Machine-learning estimates, not calculations

surrogate r2SCAN+rVV10 gives P6/mmm SrPd5(10-10) on Fm-3m K2O(111) (remark: this method failed a lab check: work of separation) a separation work of 0.99 J m-2. surrogate r2SCAN+rVV10 gives Fm-3m Al(111) on P-31m Li2ZrF6(10-10) (remark: this method failed a lab check: work of separation) a separation work of 0.18 J m-2.